# ML estimates (not simulated directly)

According to ML-HSE06 hybrid DFT, LiCaP [P6_3/mmc, no. 194] has an electronic dielectric constant of 7.04. According to ML-r2SCAN+rVV10, Ca4Bi3 [I-43d, no. 220] has an estimated energy band gap of 0.00 eV.